ML-r2SCAN+rVV10 predicts that C16H20N10O4S2Ti (P-1) has an effective hole mass of 8.5 m0.
ML-r2SCAN+rVV10 gives Sn3S5 (Cmcm) an effective hole mass of 0.85 m0.
ML-r2SCAN gives BaSrZn2O4 (Amm2) an effective hole mass of 2.02 m0.
ML-r2SCAN+rVV10 predicts that YMg3AsP2 (R3m) has an effective hole mass of 0.56 m0.